Ga0.3125In0.6875As/GaSb0.125As0.875, pseudomorphic on InP(001) was studied in ML-HSE06 + spin-orbit coupling (remark: this method failed a lab check), where its hole barrier from the first layer into the second equals -0.20 eV. Within ML-r²SCAN+U, La4Mo3O13 (R-3, no. 148) is found to have a bulk modulus of 142 GPa. A single Ag ↔ Cs site swap in CsRbAg (R3m, no. 160) (charge: 0) was studied in ML-DFT (r2SCAN), where its energy to exchange two nearby atoms equals 1.42 eV. ordered Cs0.25K0.75P (Immm, no. 71) was studied in ML-r²SCAN+rVV10, where its estimated band gap equals 0.61 eV. Within ML-DFT (r2SCAN), TiCrAu6 (P4/mmm, no. 123) is found to have a plasma frequency of 3.83 eV. The (10-12) surface of Y7Hf2CN4 (P-3m1, no. 164) was studied in ML-DFT (r2SCAN), where its work function equals 2.86 eV. Within ML-DFT (r2SCAN), the (001) surface of Ba2InGe (Amm2, no. 38) is found to have a work function of 1.85 eV. Within ML-DFT (r2SCAN), H in Ti at 400 K is found to have a free energy of segregation to grain boundaries of 0.00 eV. Within ML-hybrid DFT (HSE06), YTiNbMo2O12 (Cm, no. 8) is found to have an electronic permittivity of 4.00. The (01-11) surface of CsCa2RuNb2O9 (P-3m1) was studied in ML-DFT (r2SCAN), where its surface energy equals 0.92 J/m2. A F atom occupying an O lattice site in V2O5 (Cc, no. 9) (at the defect's most favorable μ limit) was studied in ML-r²SCAN with HSE06 band edges (remark: further charges may be stable), where its formation energy with Fermi level in mid gap equals -0.77 eV. Within ML-DFT (r2SCAN), CdSn4S5 (P3m1, no. 156) is found to have a static dielectric constant of 30.3. The (010) surface of La3LuO6 (P21/m, no. 11) (from the bulk band edges) was studied in ML-hybrid DFT (HSE06), where its ionization potential equals 5.25 eV. Within ML-r²SCAN+rVV10, amorphous Ti21.5Zn12.6Nb3O63 (remark: a learned potential made the glass) is found to have a formation energy of -2.83 eV/atom. ordered Al1.2In0.8Sn0.4Ge0.6Se (I-42d, no. 122) was studied in ML-r²SCAN+rVV10, where its shear modulus equals 27.1 GPa. Within ML-r²SCAN+rVV10 with HSE06 band edges, Ru(0001) on KMgF3(110) (cubic perovskite structure) is found to have an electron barrier of 3.57 eV.